Machine-learning estimates for materials that may not exist (not calculations):

Formula; Space group; Method; Cohesive energy [eV/atom]
ordered Ba0.25Ca0.75O; P4/mmm; ML-r2SCAN+rVV10; 5.55
InPtMnFe; F-43m; ML-r2SCAN; 4.15
TbSc3Se6; Fdd2; ML-r2SCAN+rVV10; 5.37
Ag2BiAsPd2S4; C2/c; ML-r2SCAN+rVV10; 3.53
Ca9HfGa3SnS17; R3; ML-r2SCAN; 4.61
SNi4Ta; Cmmm; ML-r2SCAN; 5.25
Mg8Ge3AsPt20; Pmmm; ML-r2SCAN; 5.08
CuTeSe; Pnma; ML-r2SCAN+rVV10; 3.19
RuPd15Si8; Cm; ML-r2SCAN; 4.99
LiPd2Mg3; P4/mmm; ML-r2SCAN; 3.02
Fe4Pd3Mn9; P-42m; ML-r2SCAN; 3.85
Be2B2O5; P4/n; ML-r2SCAN; 6.47
Ba2PtZr; Amm2; ML-r2SCAN+rVV10; 4.47
Y2H4IClO4; Fmm2; ML-r2SCAN+rVV10; 4.75
Ra8P4OF2; I4/mmm; ML-r2SCAN+rVV10; 4.14
MnBiN2; P63/mmc; ML-r2SCAN; 3.75
Ba5Ca5Tb2I10; C2/m; ML-r2SCAN+rVV10; 3.47
LuMg3Si9Te12Pb3; Pnnm; ML-r2SCAN; 3.46
HoMgCd; P-62m; ML-r2SCAN; 2.62
AuLiNb2Se4; C2/m; ML-r2SCAN+rVV10; 4.66
SrTe2; I4/mmm; ML-r2SCAN; 3.36
CuTi3N4; Cmmm; ML-r2SCAN; 6.05
trüstedtite (Ni3Se4); -; ML-r2SCAN+rVV10; 3.98
LiCoTiO4; Imma; ML-r2SCAN; 5.58